# A fitted model's guesses for real and hypothetical materials (not first-principles results)

crystal	space group	system	method	remark	result
Mn15 O24 Si4	P-3m1, #164	-	ML-r2SCAN+U	-	bulk modulus 145 GPa
Ba6 K1 O6 Sn2	Fddd, #70	-	ML-PBEsol	-	modulus of rigidity (G) 22.0 GPa
K2 Po2 Pt1	Immm, #71	-	ML-HSE06	-	predicted Eg 0.89 eV
B10 F12	I4_1/a, #88	-	ML-HSE06	-	predicted Eg 4.78 eV
GaAs/GaSb heterostructure on InAs(001)	-	-	ML-HSE06 + spin-orbit coupling	this method failed a lab check	valence band offset ΔEv (positive if lower in GaSb) -0.27 eV
Ba2ZnP2	Ibam	Zn migration by the vacancy mechanism, charge: 2, path: the easiest	ML-HSE06 on a learned potential's paths	-	migration energy 1.50 eV
CdS(0001) covered by Ni2In	-	-	ML-r²SCAN	-	γ_int 0.12 J m-2
N3 Nb2 Ta1	I-42m, #121	-	ML-r²SCAN	-	bulk modulus 347 GPa
Ca1 Mg1 Mn1 Pd6 Y1	P4/mmm, #123	-	ML-r²SCAN	-	predicted Eg 0.00 eV
a-Si–Ge–O–N (32.2 at.% Si, 6.1 at.% Ge, 31.4 at.% O and 30.2 at.% N)	-	-	ML-r2SCAN+rVV10	a learned potential made the glass	formation energy relative to the pure elements -1.77 eV per atom
Ba2 O8 Ru3	P3m1, #156	-	ML-r²SCAN	-	mh 6.1 m₀
Br14 Cs3 Os1 Rb1 Tl2	P-1, #2	-	ML-r2SCAN+rVV10	-	electron band mass 4.2 m₀
Al1 C2 In1 Mn4	P-6m2, #187	-	ML-r²SCAN	-	enthalpy of formation -0.08 eV per atom
Al2 Cu1 O4	P4_122, #91	(001) slab	an ML model of the study of adsorption in HSE06 (starting from r2SCAN's structures)	-	energy of hydrogen adsorption with the Heyd–Scuseria–Ernzerhof (HSE06) functional -1.39 eV
Bi	R-3m, #166	dilute Ge dopant	ML-r2SCAN+rVV10	-	ΔH_sol (elemental solute reference) 0.67 eV
Ba1 O5 Ti2	Cmce, #64	oxygen interstitial, in the growth that favours it most	ML-r2SCAN with HSE06 band edges	further charges may be stable	defect formation energy E^f for a mid-gap Fermi level 2.17 eV
Rb6MgHg2PdPt2	Fm-3m	-	ML-r²SCAN	-	isotopically pure average lattice thermal conductivity at 300 K (r2SCAN, BTE) 0.47 W/m·K
amorphous Hf62Si27Al11 oxide	-	-	ML-r2SCAN+rVV10	a learned potential made the glass	Young's modulus (Y) 121 GPa
NbTa–HfO2 interface	-	-	ML-r²SCAN	a learned potential made the glass; this method failed a lab check	Φm,eff 3.74 eV
Ag1 Cl1 F3 H1 Sr3	Imm2, #44	at 300 K	ML-r²SCAN	-	lattice thermal conductivity κl in the absence of isotopic disorder 1.71 W/m·K
Cu8 Na1 P6 S14 Tl9 V2	R3, #146	(01-12) slab, from the bulk band edges	ML-HSE06	-	ionization potential (IP) 5.13 eV
Y1 Zr3	Pm-3n, #223	(211) slab	ML-RPBE	-	adsorption energy of atomic carbon at the GGA-RPBE level 0.42 eV
BAs(001) covered by ScNi	-	-	ML-r²SCAN	-	γ_int -0.21 J m-2
In8 S17 Sn3 Y2	I-4m2, #119	-	ML-r2SCAN+rVV10	-	enthalpy of formation -0.92 eV per atom
monolayer GaSe on Sn(100)	-	-	ML-r2SCAN+rVV10	-	unrelaxed work of separation W_sep 0.32 J m-2
Bi1 In1 O3	R3c, #161	-	ML-r2SCAN+rVV10	-	static dielectric constant 30.2
a-Ta12.3B11.6Bi11.2O64.9	-	-	ML-r2SCAN+rVV10	a learned potential made the glass	formation energy relative to the pure elements -2.39 eV per atom
Fm-3m BaTe(100) on P63/mmc WSe2(0001)	-	-	ML-r2SCAN+rVV10 with HSE06 band edges	-	valence band offset ΔEv (positive if lower in WSe2) 0.42 eV
LiSr3O3F	I-43m	(210) surface	ML-PBEsol	-	surface formation energy 0.68 J m-2
F8 Hg2 Te1	C2/m, #12	-	ML-HSE06	-	predicted Eg 1.71 eV
C5H11N3S	P2_1/c, #14	oxygen on the hydrogen site, in the growth that favours it most	ML-r2SCAN with HSE06 band edges	further charges may be stable	defect formation energy E^f for a mid-gap Fermi level 1.83 eV
Al4 La1 P3 Se6 Zn3	Pca2_1, #29	bromine on the selenium site	ML-r2SCAN+rVV10 with HSE06 band edges	further charges may be stable	acceptor ionization energy (0/-) 2.30 eV